{"compound": "ZnMg4Co", "space_group": "Pmma", "method": "ML-DFT-r2SCAN", "elastic modulus c13 [GPa]": 26}
{"compound": "Ag2ZnSn", "space_group": "C2/m", "method": "ML-DFT-r2SCAN", "elastic modulus c13 [GPa]": 59}
{"compound": "Sc4UN4", "space_group": "I4/m", "method": "ML-DFT-r2SCAN", "elastic modulus c13 [GPa]": 81}
{"compound": "BaIn2Si2", "space_group": "Cmcm", "method": "ML-DFT-r2SCAN", "elastic modulus c13 [GPa]": 32}
{"compound": "RaMnV2O8", "space_group": "P-3", "method": "ML-r²SCAN+U", "elastic modulus c13 [GPa]": 21}
{"compound": "Sr2Pd7InP3", "space_group": "I-4m2", "method": "ML-DFT-r2SCAN", "elastic modulus c13 [GPa]": 100}
{"compound": "CaFe2O4-type NaRh2O4", "method": "ML-DFT-r2SCAN", "elastic modulus c13 [GPa]": 108}
{"compound": "La2BScSb4", "space_group": "P2/m", "method": "ML-r²SCAN+rVV10", "elastic modulus c13 [GPa]": 45}